Approximate values from a learned model for materials that may not exist

| Crystal | Functional | Remark | Young's modulus [GPa] |
|---|---|---|---|
| melt-quenched amorphous Te-As-S-Ge (34 at.% As, 21 at.% S and 7 at.% Ge, balance Te) | ML-r²SCAN+rVV10 | a learned potential made the glass | 18.9 |
| a-Co-Ge-Mo (22 at.% Ge and 5 at.% Mo, balance Co) | ML-DFT (r2SCAN) | a learned potential made the glass; the modulus is about 15% above a fully relaxed glass's | 143 |
| amorphous Co86C6B4P4 | ML-DFT (r2SCAN) | a learned potential made the glass; the modulus is about 15% above a fully relaxed glass's | 159 |
| melt-quenched amorphous hafnium scandium strontium oxide (Sc/(Hf+Sc+Sr) = 0.28, Sr/(Hf+Sc+Sr) = 0.15) | ML-r²SCAN+rVV10 | a learned potential made the glass | 124 |
| melt-quenched amorphous silicon boron indium oxide (B/(Si+B+In) = 0.39, In/(Si+B+In) = 0.1) | ML-r²SCAN+rVV10 | a learned potential made the glass | 47.3 |
| amorphous Zr68P29K3 oxide | ML-r²SCAN+rVV10 | a learned potential made the glass | 94 |
| melt-quenched amorphous magnesium boron titanium oxide (B/(Mg+B+Ti) = 0.31, Ti/(Mg+B+Ti) = 0.25) | ML-r²SCAN+rVV10 | a learned potential made the glass | 101 |
| melt-quenched amorphous SiTaON (34.9 at.% Si, 1.8 at.% Ta, 41.1 at.% O and 22.1 at.% N) | ML-r²SCAN+rVV10 | a learned potential made the glass | 126 |
| melt-quenched amorphous W-Si-N (22 at.% Si and 18 at.% N, balance W) | ML-DFT (r2SCAN) | a learned potential made the glass; the modulus is about 15% above a fully relaxed glass's | 220 |
| amorphous Sc47Hf32La21 oxide | ML-r²SCAN+rVV10 | a learned potential made the glass | 123 |
| melt-quenched amorphous silicon calcium zirconium oxide (Ca/(Si+Ca+Zr) = 0.24, Zr/(Si+Ca+Zr) = 0.15) | ML-r²SCAN+rVV10 | a learned potential made the glass | 74 |
| melt-quenched amorphous titanium germanium magnesium oxide (Ge/(Ti+Ge+Mg) = 0.26, Mg/(Ti+Ge+Mg) = 0.22) | ML-r²SCAN+rVV10 | a learned potential made the glass | 105 |
| amorphous Fe67Nb17Co16 | ML-DFT (r2SCAN) | a learned potential made the glass; the modulus is about 15% above a fully relaxed glass's | 148 |
| a-Fe-Co-P (32 at.% Co and 12 at.% P, balance Fe) | ML-DFT (r2SCAN) | a learned potential made the glass; the modulus is about 15% above a fully relaxed glass's | 153 |
| a-Mg-Fe-Al (31 at.% Fe and 15 at.% Al, balance Mg) | ML-DFT (r2SCAN) | a learned potential made the glass; the modulus is about 15% above a fully relaxed glass's | 66 |
| amorphous B55K35Si10 oxide | ML-r²SCAN+rVV10 | a learned potential made the glass | 27.2 |
| melt-quenched amorphous magnesium gallium zinc aluminum oxide (Ga/(Mg+Ga+Zn+Al) = 0.31, Zn/(Mg+Ga+Zn+Al) = 0.17, Al/(Mg+Ga+Zn+Al) = 0.05) | ML-r²SCAN+rVV10 | a learned potential made the glass | 113 |
| melt-quenched amorphous Sc-Bi-O (cation ratio Sc:Bi = 50:50) | ML-r²SCAN+rVV10 | a learned potential made the glass | 74 |
| melt-quenched amorphous aluminum tin titanium oxide (Al0.76Sn0.14Ti0.1O1.62) | ML-r²SCAN+rVV10 | a learned potential made the glass | 157 |
| a-Fe-B-Si (16 at.% B and 6 at.% Si, balance Fe) | ML-DFT (r2SCAN) | a learned potential made the glass; the modulus is about 15% above a fully relaxed glass's | 169 |
| amorphous Co92Hf8 | ML-DFT (r2SCAN) | a learned potential made the glass; the modulus is about 15% above a fully relaxed glass's | 156 |
| melt-quenched amorphous TaAlON (26.8 at.% Ta, 8 at.% Al, 37.1 at.% O and 28 at.% N) | ML-r²SCAN+rVV10 | a learned potential made the glass | 143 |
| a-La-Fe (14 at.% Fe, balance La, ρ = 2.442 g/cm³) | ML-r²SCAN+rVV10 | a learned potential made the glass | 40.2 |
| melt-quenched amorphous tantalum tungsten germanium titanium oxide (W/(Ta+W+Ge+Ti) = 0.16, Ge/(Ta+W+Ge+Ti) = 0.16, Ti/(Ta+W+Ge+Ti) = 0.08) | ML-r²SCAN+rVV10 | a learned potential made the glass | 73 |
| amorphous P5Se57Te38 | ML-r²SCAN+rVV10 | a learned potential made the glass | 15.7 |
| amorphous Al33Ga19S48 | ML-r²SCAN+rVV10 | a learned potential made the glass | 62 |
| amorphous Al48Ge33Si19 oxide | ML-r²SCAN+rVV10 | a learned potential made the glass | 92 |
| melt-quenched amorphous SiInON (27.8 at.% Si, 11.4 at.% In, 37.1 at.% O and 23.7 at.% N) | ML-r²SCAN+rVV10 | a learned potential made the glass | 124 |
| amorphous Sb30Ge11S59 | ML-r²SCAN+rVV10 | a learned potential made the glass | 18.8 |
| melt-quenched amorphous Te-Se-Sb (37 at.% Se and 17 at.% Sb, balance Te) | ML-r²SCAN+rVV10 | a learned potential made the glass | 18.8 |
| amorphous Sn58Mg42 oxide | ML-r²SCAN+rVV10 | a learned potential made the glass | 131 |
| melt-quenched amorphous Se-As-Ag (15 at.% As and 9 at.% Ag, balance Se) | ML-r²SCAN+rVV10 | a learned potential made the glass | 17.9 |